At the ML-DFT (r2SCAN) level, the Ca-Hf-Zn compound CaHf2Zn6 (P6/mmm, #191) shows a real relative permittivity (n² − k²) at 633 nm of -4.0.